Surrogate-model predictions

We ran estimated r2SCAN+rVV10 on P-3m1 SnS2(0001) on I4/mmm Ca4As2O(001) and found that its ideal work of separation is 0.7 J/m². When InGaAs2(001) [zincblende (100)] deposited on NdS2(010) is calculated with estimated r2SCAN+rVV10, the ideal work of separation is 1 J/m². When P4/mmm CoPt(101) on Pbca PdS2(001) is calculated with estimated r2SCAN+rVV10 (remark: this method failed a lab check: work of separation), the ideal work of separation is 1.2 J/m². We ran estimated r2SCAN+rVV10 on P21/c MoO2(10-1) on P63/mmc MoS2(0001) (remark: this method failed a lab check: work of separation) and found that its ideal work of separation is 0.3 J/m². We ran estimated r2SCAN+rVV10 on Cr3Si(110) deposited on Sn(101) and found that its ideal work of separation is 3.7 J/m². When Fm-3m Ir(110) on Pm-3m ScRh3(100) is calculated with estimated r2SCAN+rVV10, the ideal work of separation is 4.9 J/m². We ran estimated r2SCAN+rVV10 on LaPd3(100) deposited on VIr3(110) and found that its ideal work of separation is 4.2 J/m². When P42/mnm Ti2N(110) on Pnnm Pd2B(010) is calculated with estimated r2SCAN+rVV10, the ideal work of separation is 4.4 J/m².